Calculated results with some random noise added

approximate HSE06 run on polar orthorhombic HfO2, 1NN complex of Ti substituting for Hf with substitutional Mg on the Hf site (remark: the host may rearrange around Mg_Hf–Ti_Hf(0); the host may rearrange around Mg_Hf(0)) finished: binding energy of the pair in charge state 0 = 1.07 eV
approximate HSE06 run on wurtzite ZnO, Mg_Zn substitution next to a Na_Zn substitution (remark: a level of Mg_Zn–Na_Zn(0) may be missing; a level of Na_Zn may be missing) finished: fixed-charge binding energy (q = 0) = -0.17 eV
approximate HSE06 run on 4H-SiC (P63mc), complex of Be on the Si site and substitutional Ti on the Si sublattice finished: binding energy, neutral complex from neutral partners = 0 eV
approximate HSE06 run on diamond cubic Si (Fd-3m), Zn_Si-Zn_Si complex finished: Fermi-level-dependent binding energy at the valence band's top = 1.48 eV
approximate HSE06 run on zinc-blende GaAs, Si_Ga substitutional defect paired with Se substituting for As at nearest-neighbour distance finished: binding energy (positive if they attract) (Se_As(+1) + Si_Ga(+1) → Se_As–Si_Ga(+2)) = -0.13 eV
approximate HSE06 run on hexagonal La2O3 (P-3m1), nearest-neighbour pair of the O_i defect and H at an interstitial site finished: charge-neutral pair binding energy = 2.41 eV
approximate HSE06 run on beta-Ga2O3, Hf on Ga's site next to Hf on Ga's site finished: binding energy of the neutral pair = -0.07 eV
approximate HSE06 run on zinc-blende InP (F-43m), Be on In's site next to Mg on In's site finished: binding energy (positive if they attract) (between neutral defects) = -0.61 eV
approximate HSE06 run on HfZrO4 (Pc), F_O-W_Hf pair, an ordered alloy finished: binding energy (positive if they attract) (F_O(+1) + W_Hf(0) → F_O–W_Hf(+1)) = -0.26 eV
approximate HSE06 run on diamond, complex of one As atom in place of a host C atom and an extra H atom between lattice sites at nearest-neighbour separation finished: binding energy of the complex formed via As_C(+1) + H_i(0) → As_C–H_i(+1) = -0.17 eV
approximate HSE06 run on zinc-blende GaSb, Te_Sb-H_i complex (remark: the host may rearrange around Te_Sb–H_i(0)) finished: binding energy in the neutral charge state = 1.44 eV
approximate HSE06 run on alpha-Al2O3 (R-3c), interstitial H atom directly beside C occupying one Al site (remark: C_Al–H_i(-2) has rearranged away from the named sites) finished: binding energy of the pair in charge state -2 = 3.95 eV